Estimated by a model fitted to DFT

- rutile tin(IV) oxide, complex of Mg on the Sn site and Re on the Sn site: ML-estimated HSE06 hybrid DFT binding energy E_b (neutral pair from neutral constituents, energy cost of separating the pair) 5.05 eV
- hexagonal lanthana (No. 164), C–K complex (C_La–K_i): estimated HSE06 hybrid DFT (remark: shallow levels aren't counted) E_CBM - E(4-/5-) 0.08 eV
- zinc oxide, F interstitial migration, q=+1: ML-r2SCAN meta-GGA migration barrier 1.38 eV
- indium phosphide, B–Ga complex (B_In–Ga_P): ML-estimated HSE06 hybrid DFT binding energy E_b (Fermi energy at the conduction band edge, energy cost of separating the pair) 0.35 eV
- wurtzite GaN (P63mc), C on Ga's site next to interstitial Li: surrogate HSE06 hybrid DFT binding energy E_b (C_Ga[1+] + Li_i[1+] → (C_Ga–Li_i)[2+], energy cost of separating the pair) 0.32 eV
- monoclinic zirconium dioxide, Be–Cu complex (Be_Zr–Cu_Zr): ML-HSE06 hybrid DFT (remark: shallow levels aren't counted) E(0/1-) - E_VBM 0.99 eV
- zinc telluride, P–S complex (P_Te–S_Te): surrogate HSE06 hybrid DFT binding energy E_b (P_Te[1-] + S_Te[0] → (P_Te–S_Te)[1-], energy cost of separating the pair) 0.07 eV
- anatase titanium dioxide, V_Ti-mediated Fe_Ti diffusion, q=0: surrogate r2SCAN meta-GGA migration barrier 2.37 eV
- tungstenite (tungsten disulfide) (No. 194), Al–Si complex (Al_W–Si_W): ML-estimated HSE06 hybrid DFT binding energy E_b (Al_W[1-] + Si_W[1-] → (Al_W–Si_W)[2-], energy cost of separating the pair) 0.09 eV
- monoclinic hafnia, P–Sr complex (P_Hf–Sr_Hf): ML-HSE06 hybrid DFT binding energy E_b (P_Hf[1+] + Sr_Hf[2-] → (P_Hf–Sr_Hf)[1-], energy cost of separating the pair) 1.3 eV
- β-Ga2O3 (C2/m), Zr on Ga's site next to interstitial Cr: ML-predicted HSE06 hybrid DFT (remark: shallow levels aren't counted) E_CBM - E(3+/2+) 1.8 eV
- C (Fd-3m), Be on C's site next to interstitial Be: estimated HSE06 hybrid DFT binding energy E_b (neutral pair from neutral constituents, energy cost of separating the pair) 5.89 eV
- IGZO (No. 10), La–N complex (La_In–N_O), ordered alloy: estimated HSE06 hybrid DFT binding energy E_b (La_In[0] + N_O[1-] → (La_In–N_O)[1-], energy cost of separating the pair) -0.18 eV
- 4H-SiC (P63mc), Al on C's site next to Al on Si's site: ML-HSE06 hybrid DFT binding energy E_b (Al_C[0] + Al_Si[1-] → (Al_C–Al_Si)[1-], energy cost of separating the pair) 0.22 eV
- Al2O3 (C2/m), Ru migration by the interstitial mechanism, θ-phase, charge 0: ML-r2SCAN meta-GGA migration barrier 0.61 eV
- calcium fluoride (No. 225), Se–Te complex (Se_F–Te_F): ML-HSE06 hybrid DFT binding energy E_b (Se_F[0] + Te_F[0] → (Se_F–Te_F)[0], energy cost of separating the pair) 2.27 eV
- gallium phosphide, Hf–Cu complex (Hf_Ga–Cu_i): surrogate HSE06 hybrid DFT binding energy E_b (neutral pair from neutral constituents, energy cost of separating the pair) 1.29 eV
- β-silicon nitride, Mg–Be complex (Mg_Si–Be_i): ML-predicted HSE06 hybrid DFT (remark: shallow levels aren't counted) E(1+/0) - E_VBM 0.24 eV
- ordered Hf0.5Zr0.5O2 (No. 7), vacancy–Be complex (V_O–Be_i), ordered alloy: surrogate HSE06 hybrid DFT binding energy E_b (V_O[0] + Be_i[0] → (V_O–Be_i)[0], energy cost of separating the pair) 1.1 eV
- molybdenite (molybdenum disulphide) (No. 194), Ga–Lu complex (Ga_Mo–Lu_Mo): ML-HSE06 hybrid DFT binding energy E_b (Ga_Mo[2-] + Lu_Mo[1-] → (Ga_Mo–Lu_Mo)[3-], energy cost of separating the pair) -0.56 eV
- GaAs (F-43m), F migration by the interstitial mechanism, zinc-blende, charge +1: ML-r2SCAN meta-GGA migration barrier 1.28 eV
- aluminum nitride, Cd–Mn complex (Cd_Al–Mn_i): ML-HSE06 hybrid DFT (remark: shallow levels aren't counted) E(3+/2+) - E_VBM 0.55 eV
- germanium, Zn–Co complex (Zn_Ge–Co_i): surrogate HSE06 hybrid DFT binding energy E_b (Fermi energy at mid-gap, energy cost of separating the pair) 0.77 eV
- alpha-quartz silica (No. 154), B–Be complex (B_Si–Be_i): estimated HSE06 hybrid DFT binding energy E_b (Fermi energy at mid-gap, energy cost of separating the pair) 3.53 eV